Estimated by a model fitted to DFT

ML-estimated r2SCAN+rVV10 gives the R-3m thallium antimony telluride (11-20)/Fm-3m magnesium selenide (100) interface a work of separation W_sep of 0.35 J m-2. ML-estimated r2SCAN+rVV10 predicts that the Cmcm Pd3S(001)/Fm-3m potassium bromide (110) interface (remark: this method failed a lab check: work of separation) has a work of separation W_sep of 0.67 J m-2. ML-estimated r2SCAN+rVV10 predicts that sodium(110)/Fe2P-type palladium silicide (11−21) (remark: this method has passed no lab check, and failed one on pairs that react) has a work of separation W_sep of 1.47 J m-2. ML-estimated r2SCAN+rVV10 predicts that the F-43m gallium nitride (111)B/P-3m1 zirconium diselenide (0001) interface has a work of separation W_sep of 0.55 J m-2. ML-estimated r2SCAN+rVV10 predicts that the Pbcn dimolybdenum carbide (111)/P-3m1 titanium diselenide (0001) interface has a work of separation W_sep of 1.99 J m-2. ML-estimated r2SCAN+rVV10 gives the I-42m Ag2BaGeS4(110)/Fm-3m zirconia(111) interface a work of separation W_sep of 0.51 J m-2. ML-estimated r2SCAN+rVV10 gives the P4/mmm platinum manganese (110)/P6_3/mmc erbium(10-10) interface a work of separation W_sep of 3.48 J m-2. ML-estimated r2SCAN+rVV10 gives I-42d ZnGeP2(100) on Fm-3m MgS(100) a work of separation W_sep of 0.44 J m-2.